Estimates from a network trained on simulations for real and hypothetical materials.

bilayer V2CS2 was studied in ML-r2SCAN+rVV10 (remark: this method failed a lab check), where its work of adhesion equals 0.40 J/m^2.
Sr6MgMo4O18 [#1] was studied in ML-r2SCAN+U, where its electron effective mass equals 6 m_e.
La3Rh [#62] was studied in ML-r²SCAN, where its electrical resistivity at 300 K equals 283 micro-ohm cm.
Within ML-r2SCAN+rVV10, a Sr3V2O8(0001) (R-3m)/SrMg2As2(0001) (P-3m1) junction, coincidence cell 2 (remark: this method failed a lab check) is found to have an interfacial work of separation of 0.9 J/m^2.
Pd8GaAl2 [#12] was studied in ML-r²SCAN, where its unscreened plasma frequency equals 5.0 eV.
Within ML-r2SCAN+rVV10, the (100) surface of UBi4SeO12 [#14] is found to have a surface energy σ of 0.6 J/m^2.
bilayer Nb2AgS4 was studied in ML-r2SCAN+rVV10 (remark: this method failed a lab check), where its work of adhesion equals 0.41 J/m^2.
Within ML-HSE, interstitial H in MgTiO3 [R-3] (remark: further charges may be stable) is found to have an ε(1+/0) − E_v of 4.2 eV.
Within ML-r2SCAN+rVV10, the (10-1) surface of AgNiS4 [#13] is found to have a WF of 5.5 eV.
LiSn2IBr4 [#12] was studied in ML-r2SCAN+rVV10, where its electron effective mass equals 0.5 m_e.
Within ML-r2SCAN+rVV10 with HSE06 band edges, monolayer WSSe (S side down) on Mo(110) (remark: this method failed a lab check) is found to have an electron barrier height of 0.6 eV.
La3Ni2Cu3 [#63] was studied in ML-r2SCAN+rVV10, where its estimated electronic band gap equals 0.0 eV.